Estimated by a model fitted to DFT

At the ML-r2SCAN+rVV10 level, the gallium(010)/dinickel silicide (210) interface (remark: this method has passed no lab check, and failed one on pairs that react) shows a work of separation W_sep of 2.66 J m-2.